# Surrogate-model predictions (not simulated directly)

At the ML-r2SCAN level, Nb4MnSb4 (space group I4/m) shows a formation energy with spin-orbit coupling of -0.30 eV/atom.

At the ML-r2SCAN level, Ni3Ag (space group P2_1) shows a resistivity times mean free path along worst axis of 11.6 ×10⁻¹⁶ Ω m².

At the ML-r2SCAN+rVV10 level, Ca4Sb2O (space group I4/mmm) shows a hydrostatic bulk modulus of 55 GPa.

According to ML-r2SCAN, K2Nb5O9 (space group P4/mmm) has a states at Fermi level of 0.175 per eV per atom.